ML estimates for real and hypothetical materials (not simulated directly):

Compound & Symmetry & Case & Method & Remark & Result \\
\hline
amorphous Al84B16 oxynitride with 39% N & - & - & ML-r2SCAN+rVV10 & a learned potential made the glass & formation energy -2.3 eV/atom \\
(CaO)0.52(SiO2)0.48 glass & - & - & ML-r2SCAN with HSE06's shift & a learned potential made the glass; this method failed a lab check & estimated Tauc gap 6.2 eV \\
Si0.57Al0.43O1.654N0.087 glass & - & - & ML-r2SCAN+rVV10 & a learned potential made the glass & density 2.6 g/cm³ \\
silica with a Sb3Hf overlayer & - & - & ML-r2SCAN & a learned potential made the glass & unrelaxed work of separation 0.1 J/m² \\
Ba3Ir2O7 & I4/mmm & - & ML-r2SCAN & - & bulk modulus 143 GPa \\
orthorhombic magnesium silicon nitride (100) contacted by tetragonal tantalum phosphide (001) & - & - & ML-r2SCAN+rVV10 with HSE06 band edges & this method failed a lab check & electron barrier 2.7 eV \\
BaGe2As2 & P42mc & N on As's site, in the growth that favours it most & ML-r2SCAN+rVV10 with HSE06 band edges & further charges may be stable & formation energy with Fermi level in mid gap 1.8 eV \\
SrAgBiTe3 & P21/m & - & ML-r2SCAN and r2SCAN+rVV10 & - & electronic permittivity 11 \\
ordered Cd0.125Zn0.875Cu3Se4 & P-43m & - & ML-HSEsol & - & estimated band gap 0.0 eV \\
Zr0.38Hf0.37B0.25O1.25N0.417 glass & - & - & ML-r2SCAN & a learned potential made the glass & static dielectric constant 20 \\
ScSb3S6 & C2/m & - & ML-r2SCAN+rVV10 & - & mean electron effective mass 0.5 m_e \\
M'-type gadolinium tantalate (11-1)/hexagonal CaAgP(10-10) & - & - & ML-r2SCAN+rVV10 & this method failed a lab check & work of separation 1.2 J/m² \\
Au2Zn3Sn2 & P63/mmc & neutral gold monovacancy, Au-rich & ML-r2SCAN & - & formation energy 0.8 eV \\
YMnF5 & C2/c & - & ML-r2SCAN+U and HSE06 & - & electronic permittivity 2.1 \\
amorphous SiO2/HfO2 with a mixed-oxide dipole layer (75% Ca, 25% Na) & - & - & ML-r2SCAN & a learned potential made the glass; this method failed a lab check; the HfO2 is largely crystalline & threshold shift -1.10 V \\
NiGeO3 & P-3c1 & (01-14) surface & ML-r2SCAN & - & ionization energy 6.4 eV \\
In0.875Ga0.125As/AlP on InAs(001) & - & - & ML-HSE06+SOC & this method failed a lab check & hole barrier from the first layer into the second 0.4 eV \\
Ca2TiNbO6 & P21/m & - & ML-r2SCAN+U+rVV10 & - & estimated band gap 0.5 eV \\
amorphous Si56Ta44 oxide & - & - & ML-r2SCAN+rVV10 & a learned potential made the glass & Young's modulus 72 GPa \\
Pd(111) on LiGaO2(010) (β-NaFeO2 structure) & - & - & ML-r2SCAN+rVV10 with HSE06 band edges & - & electron barrier 2.2 eV \\
In16Sb14Te31Se39 glass & - & - & ML-r2SCAN+rVV10 & a learned potential made the glass & formation energy -0.2 eV/atom \\
Fe3Co4Bi3Rh2 & Amm2 & - & ML-r2SCAN, quasi-harmonic to first order & - & mean linear thermal expansion at 300 K by r2SCAN 15 10⁻⁶/K \\
CsLuS2 & R-3m & - & ML-r2SCAN+rVV10 & - & mean electron effective mass 0.5 m_e \\
Ba2CeMnSe5 & R-3m & - & ML-r2SCAN+rVV10 & without LO-TO splitting & highest zone-center phonon frequency 230 cm-1 \\